Machine-learning estimates, not calculations

ML-r2SCAN+rVV10 run on cubic Rb2S(110)/cubic pyrochlore Ca2Nb2O7(110) interface finished: separation work = 0.69 J/m2
ML-r2SCAN+rVV10 run on trigonal Li2ZrF6(10-10)/monoclinic InNbO4(110) interface finished: separation work = 0.59 J/m2
ML-r2SCAN+rVV10 run on cubic ScAl3(110)/cubic Cu3TaSe4(110) interface (remark: this method failed a lab check: work of separation) finished: separation work = 1.59 J/m2
ML-r2SCAN+rVV10 run on face-centered cubic Au(111)/tetragonal Cu2ZnGeS4(001) interface (remark: this method failed a lab check: work of separation) finished: separation work = 0.95 J/m2
ML-r2SCAN+rVV10 run on TaN(10-10) [P-6m2]/hexagonal BeO(11-20) interface (remark: this method failed a lab check: work of separation) finished: separation work = 0.36 J/m2
ML-r2SCAN+rVV10 run on Os(0001) coating on Ga-terminated Ti2GaC(0001) (remark: this method has passed no lab check, and failed one on pairs that react) finished: ideal work of separation (W_sep) = 4.18 J/m2
ML-r2SCAN+rVV10 run on B2 ThTe(111)/tetragonal Zr2Ni(110) interface finished: separation work = 3.19 J/m2
ML-r2SCAN+rVV10 run on hexagonal TiB2(10-11)/bcc Cs(110) interface finished: separation work = 0.95 J/m2
ML-r2SCAN+rVV10 run on Rh(001) coating on B-terminated VB2(0001) (remark: this method has passed no lab check, and failed one on pairs that react) finished: ideal work of separation (W_sep) = 5.28 J/m2
ML-r2SCAN+rVV10 run on cubic Mo3Ge(100)/tetragonal K2PdCl4(001) interface (remark: this method failed a lab check: work of separation) finished: separation work = 1.62 J/m2
ML-r2SCAN+rVV10 run on B2 TbZn(110)/tetragonal TiAlN2(110) [rock salt (100)] interface finished: separation work = 1.85 J/m2
ML-r2SCAN+rVV10 run on Al3Sc(111) coating on Sc-terminated ScB2(0001) (remark: this method has passed no lab check, and failed one on pairs that react) finished: ideal work of separation (W_sep) = 2.74 J/m2
ML-r2SCAN+rVV10 run on cubic ZrRh3(110)/monoclinic MoO2(100) interface finished: separation work = 2.3 J/m2
ML-r2SCAN+rVV10 run on Fm-3m NiO(100) on I-42d CdSnAs2(110) finished: separation work = 0.68 J/m2
ML-r2SCAN+rVV10 run on face-centered cubic Pt(110)/bct In(001) interface finished: separation work = 3.72 J/m2
ML-r2SCAN+rVV10 run on orthorhombic ScAlO3(001)/rhombohedral B(11-20) interface finished: separation work = 2.09 J/m2
ML-r2SCAN+rVV10 run on cubic MgS(100)/cubic Si(110) interface finished: separation work = 0.7 J/m2
ML-r2SCAN+rVV10 run on cubic Nb3Sn(111)/trigonal ZrS2(0001) interface (remark: this method failed a lab check: work of separation) finished: separation work = 1.91 J/m2
ML-r2SCAN+rVV10 run on Sc(0001) coating on Sr-terminated SrMoO3(001) (remark: this method has passed no lab check, and failed one on pairs that react) finished: ideal work of separation (W_sep) = 1.86 J/m2
ML-r2SCAN+rVV10 run on normal spinel MgIn2S4(100)/hexagonal GaN(11-20) interface finished: separation work = 0.89 J/m2
ML-r2SCAN+rVV10 run on cubic ZrRu(100)/cubic ZnSe(110) interface (remark: this method failed a lab check: work of separation) finished: separation work = 2.21 J/m2
ML-r2SCAN+rVV10 run on P42/nmc HfO2(001) on P4/nmm SrHCl(001) finished: separation work = 0.31 J/m2
ML-r2SCAN+rVV10 run on P4/mmm CoPt(101) on Pnma PdGe(101) finished: separation work = 3.31 J/m2
ML-r2SCAN+rVV10 run on tetragonal YB4(100)/hexagonal Ti2AlC(0001) interface finished: separation work = 3.12 J/m2